Estimates from a network trained on simulations (not simulated directly).

When magnesium on the copper site in tetragonal SrCuSF in P4/nmm (in the growth limit that most favours this defect) is calculated with ML-r²SCAN with HSE06 band edges (remark: further charges may be stable), the energy of defect formation with the Fermi level at the gap centre is 2.02 eV.
When In vacancy in InSiPS in Pmn21 (in the growth that favours it most) is calculated with ML-r²SCAN with HSE06 band edges (remark: further charges may be stable), the energy of defect formation with the Fermi level at the gap centre is 1.41 eV.
We ran ML-r²SCAN+rVV10 with HSE06 band edges on rhodium on the cadmium site in triclinic MgCd2Se3 in P1 (in the growth limit that most favours this defect) (remark: further charges may be stable) and found that its energy of defect formation with the Fermi level at the gap centre is 1.66 eV.
When Ag vacancy in AgCdBeInTe4 in I-4 (in the growth that favours it most) is calculated with ML-r²SCAN with HSE06 band edges (remark: further charges may be stable), the energy of defect formation with the Fermi level at the gap centre is -0.03 eV.
We ran ML-r²SCAN with HSE06 band edges on antisite scandium on the tantalum sublattice in rhombohedral Ca3ScTa3N8 in R-3m (in the growth limit that most favours this defect) (remark: further charges may be stable) and found that its energy of defect formation with the Fermi level at the gap centre is 1.25 eV.
When carbon on the antimony site in cubic Ga8SbAs7 in F-43m (in the growth limit that most favours this defect) is calculated with ML-r²SCAN with HSE06 band edges (remark: further charges may be stable), the energy of defect formation with the Fermi level at the gap centre is 0.96 eV.
When Al on Sn's site in BiSnSbO6 in P-31c (in the growth that favours it most) is calculated with ML-r²SCAN with HSE06 band edges (remark: further charges may be stable), the energy of defect formation with the Fermi level at the gap centre is -0.06 eV.
We ran ML-r²SCAN with HSE06 band edges on carbon on the oxygen site in orthorhombic K2ZnO(O2) in Cmc2_1 (in the growth limit that most favours this defect) (remark: further charges may be stable) and found that its energy of defect formation with the Fermi level at the gap centre is 5.82 eV.
When a niobium-site vacancy in monoclinic KCu4NbS4 in P2_1 (in the growth limit that most favours this defect) is calculated with ML-r²SCAN with HSE06 band edges (remark: further charges may be stable), the energy of defect formation with the Fermi level at the gap centre is 1.50 eV.
When an oxygen interstitial in orthorhombic Cd2HfO4 in Pbam (in the growth limit that most favours this defect) is calculated with ML-r²SCAN with HSE06 band edges (remark: further charges may be stable), the energy of defect formation with the Fermi level at the gap centre is 2.30 eV.
When sulfur on the nitrogen site in trigonal MoONH in P3m1 (in the growth limit that most favours this defect) is calculated with ML-r²SCAN with HSE06 band edges (remark: further charges may be stable), the energy of defect formation with the Fermi level at the gap centre is 2.41 eV.
When an yttrium-site vacancy in orthorhombic CaYAgSe3 in Cmcm (in the growth limit that most favours this defect) is calculated with ML-r²SCAN+rVV10 with HSE06 band edges (remark: further charges may be stable), the energy of defect formation with the Fermi level at the gap centre is 0.98 eV.
We ran ML-r²SCAN with HSE06 band edges on sodium on the indium site in cubic indium(III) oxide in Ia-3 (in the growth limit that most favours this defect) (remark: further charges may be stable) and found that its energy of defect formation with the Fermi level at the gap centre is 3.32 eV.
When a hydrogen interstitial defect in orthorhombic magnesium gallate in Imma (in the growth limit that most favours this defect) is calculated with ML-r²SCAN with HSE06 band edges (remark: further charges may be stable), the energy of defect formation with the Fermi level at the gap centre is 0.54 eV.
We ran an ML model of the study of a defect (r²SCAN, against HSE06's band edges) on bromine on the iodine site in cubic indium(I) iodide in F-43m (remark: further charges may be stable) and found that its E_f(defect) at EF = (EV + EC)/2 for the most favorable chemical potentials is 0.23 eV.
When an oxygen-site vacancy in rhombohedral TiTlAgCO6 in R-3 (in the growth limit that most favours this defect) is calculated with ML-r²SCAN with HSE06 band edges (remark: further charges may be stable), the energy of defect formation with the Fermi level at the gap centre is 1.57 eV.
We ran ML-r²SCAN with HSE06 band edges on thallium on the cadmium site in tetragonal Cd2GeSiP4 in I-4 (in the growth limit that most favours this defect) (remark: further charges may be stable) and found that its energy of defect formation with the Fermi level at the gap centre is 0.51 eV.
We ran ML-r²SCAN with HSE06 band edges on Ti on Al's site in Ca2AlTaO6 in I4/m (in the growth that favours it most) (remark: further charges may be stable) and found that its energy of defect formation with the Fermi level at the gap centre is -0.88 eV.
When phosphorus on the silicon site in tetragonal Ag2BeSiS4 in I-4 (in the growth limit that most favours this defect) is calculated with ML-r²SCAN with HSE06 band edges (remark: further charges may be stable), the energy of defect formation with the Fermi level at the gap centre is 1.02 eV.
We ran ML-r²SCAN with HSE06 band edges on Be vacancy in BeGeAsP in Cc (in the growth that favours it most) (remark: further charges may be stable) and found that its energy of defect formation with the Fermi level at the gap centre is 2.06 eV.
When C on O's site in YOF in R-3m (in the growth that favours it most) is calculated with ML-r²SCAN with HSE06 band edges (remark: further charges may be stable), the energy of defect formation with the Fermi level at the gap centre is 3.89 eV.
When Se on As's site in As4S4 in P21/c is calculated with an ML model of the study of a defect (r²SCAN+rVV10, against HSE06's band edges) (remark: further charges may be stable), the E_f(defect) at EF = (EV + EC)/2 for the most favorable chemical potentials is 1.18 eV.
When fluorine on the oxygen site in post-aragonite barium carbonate (in the growth limit that most favours this defect) is calculated with ML-r²SCAN with HSE06 band edges (remark: further charges may be stable), the energy of defect formation with the Fermi level at the gap centre is 2.32 eV.
When lanthanum on the zirconium site in tetragonal Ba2ZrO4 in I4/mmm is calculated with an ML model of the study of a defect (r²SCAN, against HSE06's band edges, with one trapped carrier's self-interaction removed) (remark: further charges may be stable), the E_f(defect) at EF = (EV + EC)/2 for the most favorable chemical potentials is 0.91 eV.
We ran an ML model of the study of a defect (r²SCAN, against HSE06's band edges, with one trapped carrier's self-interaction removed) on P on As's site in AsReO5 in Cc (remark: further charges may be stable) and found that its E_f(defect) at EF = (EV + EC)/2 for the most favorable chemical potentials is 0.80 eV.
When selenium on the phosphorus site in monoclinic SrP3 in C2/m (in the growth limit that most favours this defect) is calculated with ML-r²SCAN with HSE06 band edges (remark: further charges may be stable), the energy of defect formation with the Fermi level at the gap centre is 1.73 eV.
When lithium on the scandium site in monoclinic La3ScS6 in P2_1/m (in the growth limit that most favours this defect) is calculated with ML-r²SCAN with HSE06 band edges (remark: further charges may be stable), the energy of defect formation with the Fermi level at the gap centre is 0.67 eV.
When tantalum on the gallium site in orthorhombic CaGaO(BO3) in Ccc2 (in the growth limit that most favours this defect) is calculated with ML-r²SCAN with HSE06 band edges (remark: further charges may be stable), the energy of defect formation with the Fermi level at the gap centre is 0.61 eV.
We ran an ML model of the study of a defect (r²SCAN, against HSE06's band edges, with one trapped carrier's self-interaction removed) on a hydrogen interstitial defect in rhombohedral calcium zirconate in R3m (remark: further charges may be stable) and found that its E_f(defect) at EF = (EV + EC)/2 for the most favorable chemical potentials is 0.85 eV.
When interstitial H in Na2PdSe2 in Immm is calculated with an ML model of the study of a defect (r²SCAN+rVV10, against HSE06's band edges) (remark: further charges may be stable), the E_f(defect) at EF = (EV + EC)/2 for the most favorable chemical potentials is 1.62 eV.
We ran an ML model of the study of a defect (r²SCAN, against HSE06's band edges) on a hydrogen interstitial defect in orthorhombic lanthanum indate in Pnma (remark: further charges may be stable) and found that its E_f(defect) at EF = (EV + EC)/2 for the most favorable chemical potentials is 0.65 eV.
We ran ML-r²SCAN with HSE06 band edges on fluorine on the sulfur site in cubic Tm4Se3S3 in I2_13 (in the growth limit that most favours this defect) (remark: further charges may be stable) and found that its energy of defect formation with the Fermi level at the gap centre is 0.41 eV.